Estimates, from a fitted model

# ML-estimated average volume per atom [Å³/atom]; ML-estimated Debye temperature [K]; ML-estimated thermal conductivity λ [W/(m K)]; ML-estimated formation enthalpy [eV/atom]
Cs7GaH2C4O12F4, 18.17 196 0.73 -2.1
YCsF4, 18.49 259 1.89 -4.0
Sr2SiP2H10Cl2O11, 11.49 367 1.18 -1.9
RbCaBe2B2O6F, 11.51 519 2.47 -3.0
Fe3.1Bi1.9S7, 21.1 231 1.88 -0.47
Rb3V3B2H2O13, 14.35 306 1.63 -2.3
Pbcm VNi2ClO4, 12.90 426 4.66 -1.7
Cl10Rb6Ta3 (Pna21, No. 33), 30.6 151 0.78 -1.7